These calculated values have been blurred a little, so none is exact

| Compound | Symmetry | Case | Functional | Remark | Result |
|---|---|---|---|---|---|
| GeO2 | - | Pd interstitial in charge state +2, α-quartz | approximate r2SCAN | - | kinetic barrier to long-range diffusion (along [0 0 1]) 0.65 eV |
| Hf0.5Zr0.5O2 in hafnia's polar orthorhombic form, with Hf and Zr in alternate (001) planes | - | La on Hf's site next to La on Zr's site | approximate HSE06 | the host may rearrange around La_Hf–La_Zr(+1) | thermodynamic charge transition level (+1/0) from the valence band 0.36 eV |
| θ-Al2O3 | - | vacancy of O next to interstitial H | approximate HSE06 | the atom fills the vacancy | location of ε(+1/-1) above the valence band edge 4.76 eV |
| zircon, ZrSiO4 | - | N occupying one O site paired with F substituting for O at nearest-neighbour distance | approximate HSE06 | - | stabilization energy of the pair in F_O(+1) + N_O(+1) → F_O–N_O(+2) -0.25 eV |
| β-Ga2O3 | C2/m | first-neighbour pair formed by Hf substituting for Ga and substitutional Hf on the Ga site | approximate HSE06 | - | binding energy at E_F = the host's own trapped hole's level -0.35 eV |
| monoclinic HfO2 | - | Y on Hf's site next to Y on Hf's site | approximate HSE06 | - | pair binding energy at total charge 0 -0.25 eV |
| ZrO2 | P21/c | interstitial La diffusion, monoclinic, charge +3 | approximate r2SCAN | - | energy barrier for diffusion (excluding formation) (along [1 -1 0]) 1.42 eV |
| diamond cubic Si | - | nearest-neighbor pair of a Te atom occupying a Si site and a Se_Si substitution | approximate HSE06 | - | energy released by the reaction Se_Si(0) + Te_Si(+1) → Se_Si–Te_Si(+1) 2.04 eV |
| alpha-quartz SiO2 | - | C_O-N_O complex | approximate HSE06 | C_O–N_O(-1) has rearranged away from the named sites; C_O–N_O(-1) may not be converged; C_O–N_O(-3) may not be converged | thermodynamic charge transition level (-1/-3) from the valence band 6.8 eV |
| rhombohedral LaAlO3 | - | Si on Al's site next to a vacancy of La | approximate HSE06 | the host may rearrange around Si_Al–v_La(+2); a lower state of Si_Al–v_La(+2) may be missing | energy released by the reaction Si_Al(+1) + v_La(+1) → Si_Al–v_La(+2) 0.22 eV |
| YF3 | Pnma | Zn interstitial carrying total charge +2, orthorhombic | approximate HSE06 | - | migration enthalpy (along [0 1 0]) 1.33 eV |
| HfSiO4 | I41/amd | vacancy on the O site paired with the Si vacancy | approximate HSE06 | v_O–v_Si can rearrange into a lower defect | energy of the -2/-3 transition above the valence band top 6.48 eV |
| InGaAs2 | - | 0 state of C_i, ordered zinc-blende, unpaired electrons: 2 | approximate r2SCAN | The search reached its limit of time before it had tried every likely hop, so a lower path is likelier than usual; In r2SCAN, with 0 unpaired electrons, a form that isn't compact lies up to 0.2 eV below the one that the barrier counts from; In r2SCAN, at the highest saddle, a mostly filled level lies 0.22 eV above the host's conduction edge, so with that method's gap the defect may not hold this charge there; In HSE06 the form with 0 unpaired electrons is 0.08 eV lower, and its own barrier is 0.68 eV | kinetic barrier to long-range diffusion (within the (0 0 1) plane) 0.53 eV |
| crystalline InGaZnO4, with Ga and Zn ordered in rows | - | nearest-neighbor pair of Ga at a Zn site and Ga at a Zn site | approximate HSE06 | - | pair binding energy for a Fermi level at mid-gap -0.51 eV |
| zinc-blende GaSb | - | Zn at a Ga site next to Zn in place of one Ga atom | approximate HSE06 | - | binding energy with pair and constituents neutral -0.34 eV |
| h-BN | - | Mg_B-V_B complex | approximate HSE06 | Mg_B–v_B(-2) may not be converged; Mg_B–v_B can rearrange into a lower defect; v_B can rearrange into a lower defect | pair binding energy (Mg_B(-1) + v_B(-1) → Mg_B–v_B(-2)) 1.57 eV |
| wurtzite AlN | - | B on Al's site next to Li on Al's site | approximate HSE06 | the host may rearrange around B_Al–Li_Al(+1) | +1/0 level relative to the VBM 1.02 eV |
| rhombohedral LiTaO3 | - | vacancy-assisted F on O sites (with V_O) in charge state +1 | approximate r2SCAN | - | diffusion barrier (at least along [1 2 -1]) 2.48 eV |
| Cu2O | Pn-3m | nitrogen replacing an oxygen atom paired with substitutional sodium on the copper sublattice | approximate HSE06 | - | thermodynamic charge transition level (0/-1) from the valence band 1.37 eV |
| 4H-SiC | - | C on Si's site next to Ga on Si's site | approximate HSE06 | - | binding energy for E_F pinned at the valence band's top 0.07 eV |
| zinc-blende AlAs | - | Sn on Al moving with a neighbouring V_Al [-2] | approximate r2SCAN | - | diffusion barrier (in all three dimensions) 2.27 eV |
| zinc-blende BAs | - | 1NN complex of an empty B lattice site with interstitial H | approximate HSE06 | - | transition level above valence band (0/-1) 0.41 eV |
| β-Si3N4 | - | B_Si-O_i pair | approximate HSE06 | B_Si–O_i can rearrange into a lower defect | binding energy for B_Si(-1) + O_i(0) → B_Si–O_i(-1) 0.84 eV |
| fluorite CaF2 | - | Y in place of one Ca atom paired with a F_i interstitial | approximate HSE06 | - | pair binding energy (Y_Ca(+1) + F_i(-1) → Y_Ca–F_i(0)) 0.96 eV |